Predictions of a model fitted to DFT

a-Ga6Ge46Te48 by ML-r2SCAN+rVV10 (remark: a learned potential made the glass) => material density 5.5 g/cm^3
Cd4Pt3PdO12 (R-3) by ML-DFT-r2SCAN => shear modulus of elasticity 54 GPa
monolayer antimonene on W(100) by ML-r2SCAN+rVV10 with HSE06 band edges (remark: this method failed a lab check) => electron injection barrier 1.1 eV
C16H12N8Zn (C2/c) by ML-r2SCAN+rVV10 => estimated band gap 3.7 eV